tetragonal MoTi4Si4 (space group P41212) by ML-r2SCAN → C44 111.6 GPa
Sr2InO3F (space group P4/nmm) by ML-r2SCAN → C44 35.0 GPa
orthorhombic Pt3Pd6Sn3La4Sr8 (space group Cmmm) by ML-r2SCAN+rVV10 → C44 18.7 GPa
monoclinic Sc2Li3YS6 (space group C2/m) by ML-r2SCAN → C44 32.4 GPa
orthorhombic Sc6Y5Sr (space group Immm) by ML-r2SCAN → C44 30.2 GPa
tetragonal ZrF4 (space group P42/m) by ML-r2SCAN → C44 69.1 GPa
monoclinic LaSeO3F (space group C2) by ML-r2SCAN → C44 16.0 GPa
triclinic Fe5Mg2 (space group P-1) by ML-r2SCAN → C44 47.3 GPa
orthorhombic Ga2Ta5MgBaSi4 (space group Imm2) by ML-r2SCAN → C44 72.6 GPa
monoclinic Ag2MgYLa2Ca2 (space group Pc) by ML-r2SCAN → C44 18.2 GPa
monoclinic C10H7Cu3I2N2S (space group C2/m) by ML-r2SCAN+rVV10 → C44 9.2 GPa
tetragonal Ga3PdNi4Y2 (space group P-4m2) by ML-r2SCAN → C44 42.3 GPa
orthorhombic CuRh5Sc6 (space group Immm) by ML-r2SCAN → C44 52.2 GPa
orthorhombic AlMnZn2O5 (space group Ima2) by ML-r2SCAN+U and HSE06 → C44 73.6 GPa
tetragonal ordered SrPd2Ge1.5Si0.5 (space group P-4m2) by ML-r2SCAN → C44 43.2 GPa
triclinic C17H15BrO3 (space group P-1) by ML-r2SCAN+rVV10 → C44 6.4 GPa